According to ML-DFT (r2SCAN), Ca2 Rh3 Ru7 Sn4 Ta3 (space group P4/mmm) has an elastic constant (C12) of 109 GPa.
At the ML-r²SCAN+rVV10 level, Ba1 Sr2 Te3 (space group P-3m1) shows an elastic constant (C12) of 18 GPa.